# A fitted model's guesses (not calculations)

ML-DFT-HSE06 gives Ra8La15ScO32 (R-3m) a predicted band gap of 4.46 eV.
ML-GW (G₀W₀@r²SCAN) predicts that tetragonal AlZn₂AgS₄ (I4̄2m) has a predicted band gap of 3.38 eV.
ML-DFT-HSE06 gives cubic UOsRa₂O₆ (Fm3̄m) a predicted band gap of 1.83 eV.
ML-DFT-HSE06 predicts that monoclinic lithium trivanadate (P2₁/c) has a predicted band gap of 3.27 eV.
ML-DD-r²SCANH with spin-orbit coupling predicts that rhombohedral Cd₂Mg₅O₇ (R3̄m) has a predicted band gap of 4.86 eV.
ML-DFT-HSE06 gives Ra2MgWO6 (Fm-3m) a predicted band gap of 4.37 eV.
ML-HSE06 with spin-orbit coupling predicts that Ag2ZnSiS4 (Pc) has a predicted band gap of 2.94 eV.
ML-DD-RSH-CAM with spin-orbit coupling gives rhombohedral ZnK₄As₂ (R3̄m) a predicted band gap of 2.10 eV.